{"formula": "SmIn3O6", "sg": "C2/m, #12", "case": "temperature: 300", "xc": "ML-r2SCAN", "mean κ_lat at 300 K with no phonon–isotope scattering (r2SCAN phonon BTE) [W/m·K]": 8.7}
{"formula": "LiAgCu2O4", "sg": "C2/m, #12", "xc": "ML-r²SCAN+U", "mh [m_e]": 1.73}